Properties predicted by machine learning:

ML-r²SCAN+rVV10 gives Mg3In2O6 (R3, rhombohedral) (remark: without LO-TO splitting) a top zone-centre optical mode of 631 cm⁻¹.
ML-r2SCAN gives Pd3W (Fm-3m, cubic) (remark: without LO-TO splitting) a top zone-centre optical mode of 196 cm⁻¹.
ML-r2SCAN predicts that KGaPbS2O8 (R-3m, rhombohedral) (remark: without LO-TO splitting) has a top zone-centre optical mode of 1143 cm⁻¹.
ML-r²SCAN+rVV10 gives Cs2Zn3Ge2S8 (P-1, triclinic) (remark: without LO-TO splitting) a top zone-centre optical mode of 425 cm⁻¹.